Output of a DFT surrogate

* 1L-BiOCl/NiTe2: ML-r2SCAN+rVV10 with HSE06 band edges (remark: this method failed a lab check) n-type Schottky barrier -0.01 eV